Q: What does ML-r2SCAN+rVV10 give for the 1L MoS2/Bi (01-12) interface?
A: The work per unit area to rigidly separate the interface is 0.4 J/m2.

Q: What does ML-PBE0 give for Al4P2I3Cl3 (I-4)?
A: The predicted band gap is 4.3 eV.

Task: estimate the ML-r²SCAN result for a-HfYOxNy (Hf:Y = 86:14, O:N = 55:45) (remark: a learned potential made the glass).
Answer: zero-frequency dielectric constant 24

Q: What does ML-r2SCAN, quasi-harmonic to first order give for SrCuIn5 (I4/mmm)?
A: The r2SCAN-calculated average linear thermal expansivity at room temperature is 21 ppm/K.